About these data: all values are estimated by a machine-learned model of the named method and are neither calculated nor measured. Some random noise has been added.

With estimated HSE06, the Eb for neutral defects (energy cost of separating the pair) for a defect pair of an interstitial carbon atom and zirconium on the cerium site in fluorite CeO2 is 2.9 eV.
The estimated HSE06 value of the binding energy (positive if they attract) (between neutral defects) for the Hfᵢ-Nbᵢ associate in corundum (aluminum oxide) is about 1.64 eV.
Estimated HSE06 | a complex of substitutional F on the O site and substitutional Re on the Be site in bromellite (beryllium oxide) | pair binding energy for neutral pair from neutral constituents (isolated defects minus complex) | about 1.02 eV
According to estimated HSE06, the pairing energy (positive = bound) for neutral pair from neutral constituents for a pair made of Cr on the Ga site and an interstitial Sc atom in zinc-blende GaSb equals 1.6 eV.
Property: E_bind (neutral defects, positive = bound); system: Cu on Ga's site next to interstitial Mo in zinc-blende GaSb (F-43m); estimated HSE06 value: 1.64 eV.
According to estimated HSE06, the binding energy of the complex (neutral defects, positive if bound) for a vacancy of La next to Zr on La's site in rhombohedral LaAlO3 (R-3c) equals 3.7 eV.
For the association energy (neutral pair from neutral constituents, energy released on pairing) of a vacancy of O next to interstitial B in ZrSiO4 (I41/amd), estimated HSE06 yields 2.2 eV.
What does estimated HSE06 give for the binding energy E$_{b}$ (neutral defects, positive means attraction) of interstitial Ti next to substitutional C on the S site in zinc-blende ZnS? 6.0 eV.
